Surrogate-model predictions

formula & method & remark & work of separation W_sep [J/m²] \\
\hline
ε-GaSe(0001) with a TaS2(0001) overlayer & surrogate r2SCAN+rVV10 & this method failed a lab check: work of separation & 0.3 \\
BaMg2Sb2(0001) with a Ru(0001) overlayer & surrogate r2SCAN+rVV10 & this method failed a lab check: work of separation & 2.3 \\
Cu(111) with a CuAl2(101) overlayer & surrogate r2SCAN+rVV10 & - & 2.91 \\
SrPd2(111) with a NiGe(011) overlayer & surrogate r2SCAN+rVV10 & - & 2.32 \\
P-6m2 MoP(0001) on Pnnm OsSb2(101) & surrogate r2SCAN+rVV10 & this method failed a lab check: work of separation & 3.53 \\
Ge2As2Te5(0001) with a Ni(100) overlayer & surrogate r2SCAN+rVV10 & this method failed a lab check: work of separation & 1.9 \\
LaLuO3(001) with a Li(110) overlayer & surrogate r2SCAN+rVV10 & this method failed a lab check: work of separation & 1.23 \\
PdSb2(100) with a ScPd3(100) overlayer & surrogate r2SCAN+rVV10 & - & 2.47 \\
P63/m Nb3S4(11-20) on I4/mmm In(101) & surrogate r2SCAN+rVV10 & - & 0.91 \\
Imma Zn2SnO4(001) [spinel (100)] on F-43m ZnTe(100) & surrogate r2SCAN+rVV10 & - & 1.33 \\
Ta3N5(110) with a LaRh2(100) overlayer & surrogate r2SCAN+rVV10 & this method failed a lab check: work of separation & 2.59 \\
NaCl(110) with a WC(10-11) overlayer & surrogate r2SCAN+rVV10 & this method failed a lab check: work of separation & 0.73 \\
I41/amd Sn(100) on P63/mcm Zr5Al3C(10-10) & surrogate r2SCAN+rVV10 & - & 2.25 \\
TaON(111) with a ZrPtGe(100) overlayer & surrogate r2SCAN+rVV10 & this method failed a lab check: work of separation & 2.86 \\
Li(110) with a Re(0001) overlayer & surrogate r2SCAN+rVV10 & - & 2.45 \\
tetragonal GeO2(100) with a ZrAl3(001) overlayer & surrogate r2SCAN+rVV10 & this method failed a lab check: work of separation & 2.76 \\
Pm-3m KMgF3(110) on Fd-3m Ge(100) & surrogate r2SCAN+rVV10 & - & 0.56 \\
TiSi2(001) [Fddd] with a ThTe(111) overlayer & surrogate r2SCAN+rVV10 & - & 2.21 \\
TiW(110) [bcc (110)] with a HgPo(100) overlayer & surrogate r2SCAN+rVV10 & - & 2.61 \\
SrPd5(10-10) with a Nb2Se(001) overlayer & surrogate r2SCAN+rVV10 & - & 2.3 \\
GaAs(110) with a LaRhO3(110) overlayer & surrogate r2SCAN+rVV10 & - & 1.13 \\
AlAs(110) with a hexagonal CdS(11-20) overlayer & surrogate r2SCAN+rVV10 & - & 0.76 \\
BaPd(010) with a Hf5Ge3(10-10) overlayer & surrogate r2SCAN+rVV10 & - & 1.87 \\
cubic NbN(100) with a PtGe2(110) overlayer & surrogate r2SCAN+rVV10 & - & 1.42 \\
cubic GaN(110) with a CuRhO2(10-11) overlayer & surrogate r2SCAN+rVV10 & - & 2.15 \\
ZrSe2(0001) with a SrSn(001) overlayer & surrogate r2SCAN+rVV10 & this method failed a lab check: work of separation & 0.71 \\
ErMg(110) with a NbGa3(112) overlayer & surrogate r2SCAN+rVV10 & - & 2.63 \\
ThN(111) with a NbTe4(111) overlayer & surrogate r2SCAN+rVV10 & - & 2.28 \\
YCu5(11-21) with a ScPt(110) overlayer & surrogate r2SCAN+rVV10 & - & 2.76 \\
RuP2(010) with a SrTl(110) overlayer & surrogate r2SCAN+rVV10 & this method failed a lab check: work of separation & 1.74 \\
Cu(111) on LaAlO3(10−14) (rhombohedral perovskite structure) & surrogate r2SCAN+rVV10 & this method failed a lab check: a work of adhesion's change between two substrates & 1.06 \\
Ta2Se(001) with a Mn5Ge3(10-10) overlayer & surrogate r2SCAN+rVV10 & - & 0.59 \\